Estimated by a model fitted to DFT

formula & space group & system & method & migration barrier [eV] \\
\hline
wurtzite BeO & - & migration of the F$_{\mathrm{O}}$–v$_{\mathrm{O}}$ pair, +3 charge state & surrogate DFT (r2SCAN) & 1.87 \\
rutile SnO$_2$ & - & W hopping between interstitial positions, +1 charge state & ML-DFT (r2SCAN) & 1.37 \\
bulk 2H-MoS$_2$ & - & Sb hopping between interstitial positions, +3 charge state & estimated DFT (r2SCAN) & 1.41 \\
CdTe & - & N hopping between interstitial positions, neutral & estimated DFT (r2SCAN) & 0.79 \\
zinc-blende ZnS & - & La hopping between interstitial positions, +3 charge state & ML-hybrid DFT (HSE06) & 1.5 \\
tetragonal ZrO$_2$ & - & Sc hopping between interstitial positions, +3 charge state & estimated DFT (r2SCAN) & 2.52 \\
zinc-blende BAs & - & I hopping between interstitial positions, +1 charge state & surrogate DFT (r2SCAN) & 1.85 \\
cuprite Cu$_2$O & - & Al hopping between interstitial positions, +3 charge state & ML-predicted DFT (r2SCAN) & 0.74 \\
diamond-cubic C & - & Be hopping between interstitial positions, neutral & ML-DFT (r2SCAN) & 1.76 \\
monoclinic HfO$_2$ & - & W hopping between interstitial positions, neutral & ML-estimated hybrid DFT (HSE06) & 2.83 \\
AlN & - & Mn hopping between interstitial positions, +1 charge state & surrogate hybrid DFT (HSE06) & 2.51 \\
rhombohedral LaAlO$_3$ & - & H hopping between interstitial positions, -1 charge state & ML-estimated hybrid DFT (HSE06) & 1.02 \\
SiC & F-43m & Sr migration by the vacancy mechanism, 3C, on Si's site, paired with a vacancy of Si, charge -2 & surrogate DFT (r2SCAN) & 4.05 \\
InGaAs2 & P-4m2 & F migration by the interstitial mechanism, ordered zinc-blende, charge +1 & estimated DFT (r2SCAN) & 1 \\
GaAs & - & Si hopping between interstitial positions, -2 charge state & ML-predicted DFT (r2SCAN) & 0.93 \\
θ-Al$_2$O$_3$ & - & Y hopping between interstitial positions, +1 charge state & estimated hybrid DFT (HSE06) & 1.2 \\
β-Ga$_2$O$_3$ & - & He hopping between interstitial positions, neutral & estimated DFT (r2SCAN) & 0.52 \\
ordered zinc-blende SiGe & - & Au hopping between interstitial positions, neutral & ML-predicted hybrid DFT (HSE06) & 0.52 \\
GaSb & F-43m & Se migration by the interstitial mechanism, zinc-blende, charge 0 & ML-predicted hybrid DFT (HSE06) & 0.88 \\
SnO & P4/nmm & Pd migration by the interstitial mechanism, tetragonal, charge +2 & estimated DFT (r2SCAN) & 0.83 \\
fluorite-type CaF$_2$ & - & Ta hopping between interstitial positions, +1 charge state & ML-estimated DFT (r2SCAN) & 1.64 \\
orthorhombic Si$_2$N$_2$O & - & Ru hopping between interstitial positions, +2 charge state & ML-DFT (r2SCAN) & 0.81 \\
fluorite-type NiSi$_2$ & - & migration of the Ge$_{\mathrm{Ni}}$–v$_{\mathrm{Ni}}$ pair & estimated DFT (r2SCAN) & 3.2 \\
TiN & Fm-3m & Al migration by the vacancy mechanism, rock-salt, on N's site, paired with a vacancy of N & ML-predicted DFT (r2SCAN) & 3.92 \\
rock-salt TiC & - & F hopping between interstitial positions & surrogate DFT (r2SCAN) & 2.72 \\
anatase TiO$_2$ & - & Te hopping between interstitial positions, +4 charge state & surrogate hybrid DFT (HSE06) & 2.01 \\
GaP & - & migration of the C$_{\mathrm{P}}$–v$_{\mathrm{P}}$ pair, neutral & ML-estimated DFT (r2SCAN) & 2.65 \\
Si & - & Cr hopping between interstitial positions, -1 charge state & ML-DFT (r2SCAN) & 0.79 \\
ZnO & - & Ti hopping between interstitial positions, +1 charge state & ML-estimated DFT (r2SCAN) & 1.01 \\
GaN & - & Mn hopping between interstitial positions, +3 charge state & ML-estimated DFT (r2SCAN) & 1.28 \\
β-Si$_3$N$_4$ & - & Te hopping between interstitial positions, +1 charge state & estimated DFT (r2SCAN) & 0.25 \\
zircon-type ZrSiO$_4$ & - & Fe hopping between interstitial positions, +2 charge state & surrogate DFT (r2SCAN) & 0.45 \\